Surrogate-model predictions

## P-6m2 MoP(10-10) on Pna21 BeSiN2(010)
surrogate r2SCAN+rVV10 results
remark: this method failed a lab check: work of separation
work of separation: 1.12 J/m²

## Zr(0001) on GaN(10−10) (wurtzite structure)
surrogate r2SCAN+rVV10 results
remark: this method failed its lab check
work of separation: 3.1 J/m²

## Rb$_2$S(110)/CuInS$_2$(110) interface
surrogate r2SCAN+rVV10 results
work of separation: 0.88 J/m²

## Fm-3m YB12(111) on I4/mcm W2B(101)
surrogate r2SCAN+rVV10 results
work of separation: 5.4 J/m²

## P-3m1 Ag2F(01-11) on F-43m AgI(110)
surrogate r2SCAN+rVV10 results
remark: this method failed a lab check: work of separation
work of separation: 0.66 J/m²

## CuAu$_3$(100)/NdS$_2$(010) interface
surrogate r2SCAN+rVV10 results
remark: this method failed a lab check: work of separation
work of separation: 1.27 J/m²

## Zr$_2$InN(10-10)/NiSi$_2$(111) interface
surrogate r2SCAN+rVV10 results
work of separation: 1.9 J/m²

## Pd$_2$B(110)/LaBi(100) interface
surrogate r2SCAN+rVV10 results
work of separation: 1.65 J/m²

## Y(0001) bonded to MgCO$_3$(10−14)
surrogate r2SCAN+rVV10 results
remark: this method failed a lab check: a work of adhesion's change between two substrates
work of separation: 0.82 J/m²

## TiAl(101) on ZnAl2O4(001) (spinel structure)
surrogate r2SCAN+rVV10 results
remark: this method failed a lab check: a work of adhesion's change between two substrates
work of separation: 1.47 J/m²

## CuAu(101) on Ti2N(110) (anti-rutile structure)
surrogate r2SCAN+rVV10 results
remark: this method has passed no lab check, and failed one on pairs that react
work of separation: 3.1 J/m²

## LaCuO$_2$(11-20)/RbLuO$_2$(0001) interface
surrogate r2SCAN+rVV10 results
work of separation: 0.48 J/m²

## CuAu$_3$(111)/ScPd$_3$(100) interface
surrogate r2SCAN+rVV10 results
work of separation: 3.12 J/m²

## P63/mmc WB2(10-12) on Fm-3m ScSb(100)
surrogate r2SCAN+rVV10 results
work of separation: 2.13 J/m²

## Cu$_2$CdGeTe$_4$(001)/AlAs(100) interface
surrogate r2SCAN+rVV10 results
work of separation: 0.93 J/m²

## LuRh$_2$(111)/Ti$_3$InN(111) interface
surrogate r2SCAN+rVV10 results
work of separation: 4.95 J/m²

## I-42d AgInS2(110) on Fm-3m GeTe(100)
surrogate r2SCAN+rVV10 results
work of separation: 0.61 J/m²

## Ca(111) bonded to B-terminated YB$_2$(0001)
surrogate r2SCAN+rVV10 results
remark: this method has passed no lab check, and failed one on pairs that react
work of separation: 3.76 J/m²

## Fd-3m C(100) on P63/mmc BN(0001)
surrogate r2SCAN+rVV10 results
work of separation: 0.59 J/m²

## Rb$_2$Te(111)/MgRh$_2$O$_4$(111) interface
surrogate r2SCAN+rVV10 results
work of separation: 1.31 J/m²

## TiAl(101) on Al-ended Nb2AlC(0001) (211 MAX structure)
surrogate r2SCAN+rVV10 results
remark: this method has passed no lab check, and failed one on pairs that react
work of separation: 3.31 J/m²

## LiZn(111)/Pd$_2$Si(0001) interface
surrogate r2SCAN+rVV10 results
work of separation: 2.28 J/m²

## P6/mmm ZrB2(10-11) on P63/mmc Re(10-10)
surrogate r2SCAN+rVV10 results
work of separation: 5.21 J/m²

## AuZn(110)/Nb$_3$B$_4$(001) interface
surrogate r2SCAN+rVV10 results
work of separation: 3.3 J/m²